# Estimates from a network trained on simulations for materials that may not exist (not calculations)

K8Pt3I6Br14Cl2 (I4/mmm, No. 139)
functional: ML-r²SCAN+rVV10
conduction-band effective mass: 0.45 m_0

C8H5ClN2O (C222_1, No. 20)
functional: ML-r²SCAN+rVV10
conduction-band effective mass: 5.5 m_0

KSrAcF6 (P312, No. 149)
functional: ML-DFT-r2SCAN
conduction-band effective mass: 0.57 m_0

CsFr2CdH5 (I4/mcm, No. 140)
functional: ML-DFT-r2SCAN
conduction-band effective mass: 0.57 m_0

MnAt2 (P-3m1, No. 164)
functional: ML-r²SCAN+rVV10
conduction-band effective mass: 1.71 m_0

KRb7Ge8S20 (P1, No. 1)
functional: ML-r²SCAN+rVV10
conduction-band effective mass: 1.06 m_0

Sn2SeS (R3m, No. 160)
functional: ML-r²SCAN, over all directions
conduction-band effective mass: 0.29 m_0

AgNiIrCl6 (P312)
functional: ML-r²SCAN+U+rVV10
conduction-band effective mass: 7.5 m_0

GaZnF5 (P-1, No. 2)
functional: ML-DFT-r2SCAN
conduction-band effective mass: 0.49 m_0

FrRbSb3 (Fmmm, No. 69)
functional: ML-r²SCAN+rVV10
conduction-band effective mass: 0.47 m_0

Cs2AgVTeS3 (Cc)
functional: ML-r²SCAN+rVV10
conduction-band effective mass: 4.2 m_0

BaCdSe2 (P4_2/m, No. 84)
functional: ML-r²SCAN+rVV10
conduction-band effective mass: 0.29 m_0

Sr2PaN3 (C2/m)
functional: ML-DFT-r2SCAN
conduction-band effective mass: 0.69 m_0

Hf2TlGaSn7F30 (Cc)
functional: ML-DFT-r2SCAN
conduction-band effective mass: 3.0 m_0

LiMgN (P21/c)
functional: ML-DFT-r2SCAN
conduction-band effective mass: 0.33 m_0

AsSeCl (P3m1, No. 156)
functional: ML-r²SCAN+rVV10
conduction-band effective mass: 0.30 m_0

Au2GaAlSe4 (I-4, No. 82)
functional: ML-r²SCAN+rVV10
conduction-band effective mass: 0.069 m_0

Al3BO6 (P-1, No. 2)
functional: ML-DFT-r2SCAN
conduction-band effective mass: 0.46 m_0

MgNaO4 (P2_1/c, No. 14)
functional: ML-r²SCAN+rVV10
conduction-band effective mass: 6.1 m_0

BaMnF6 (P-31c)
functional: ML-r²SCAN+U
conduction-band effective mass: 14.5 m_0

Ag2HfO3 (R3c)
functional: ML-DFT-r2SCAN
conduction-band effective mass: 0.52 m_0

CaGa2As2 (P2/m, No. 10)
functional: ML-DFT-r2SCAN
conduction-band effective mass: 0.220 m_0

Mg2Sc3CrS8 (R-3m, No. 166)
functional: ML-DFT-r2SCAN
conduction-band effective mass: 0.99 m_0

Ca2Sm2MgTi3O12 (R-3m, No. 166)
functional: ML-DFT-r2SCAN
conduction-band effective mass: 1.24 m_0